Estimates, from a fitted model

For each compound: ML-estimated lattice constant c [ångströms]; ML-estimated volume per atom [Å³/atom]; ML-estimated Young's modulus [GPa]; ML-estimated bulk modulus B [GPa]; ML-estimated formation enthalpy per atom [eV per atom]
hexagonal Ce$_{0.948}$Ga$_{0.954}$Si$_{0.3294}$Pb$_{0.7686}$ (P6$_{2}$22, hexagonal) 11.48 25 90 67 -0.62
hexagonal LaSnGe (P-62m, hexagonal) 8.61 26 90 63 -0.73
LaInCl (P-62m) 8.43 28 57 49.7 -1.62
tetragonal Rb$_{2}$SnHgSe$_{4}$ (I-42m, tetragonal) 7.21 30 27 19.2 -0.83
tetragonal Nd$_{0.06}$Zr$_{1.94}$Sb (I4/mmm, tetragonal) 9.59 23 130 103 -0.80
rhombohedral RbYO$_{2}$ (R-3m, rhombohedral) 20.54 16.9 130 86 -3.04
Li8SbSi2 (R-3m) 14.45 16.5 69 31.4 -0.40
tetragonal CoSbSeO (P4/nmm, tetragonal) 11.11 18.2 72 54 -0.75
tetragonal Ca$_{2}$Cu$_{3}$Br$_{2}$O$_{4}$ (I4/mmm, tetragonal) 12.57 16.9 68 47.4 -1.73
tetragonal Zn$_{0.58}$Ni$_{0.44}$Pt$_{0.9408}$Rh$_{0.0392}$ (P4/mmm, tetragonal) 7.27 13.8 190 207 -0.37
tetragonal Rb$_{3}$PdF$_{7}$ (P4/mbm, tetragonal) 6.26 17.9 33 28.5 -2.39
NbWO (P63/mmc) 7.85 13.1 330 278 -1.22
hexagonal Cr$_{5}$Mg$_{3}$Zr$_{4}$ (P6$_{3}$/mmc, hexagonal) 8.76 18.3 100 86 -0.03
hexagonal AlAgGe (P-62m, hexagonal) 4.589 17.9 100 87 -0.07
rhombohedral O$_{4}$N (R-3m, rhombohedral) 10.00 13.7 15 8.8 0.01
hexagonal K$_{12}$Dy$_{2}$P$_{7}$ (P-6, hexagonal) 9.86 32 28 24.2 -0.68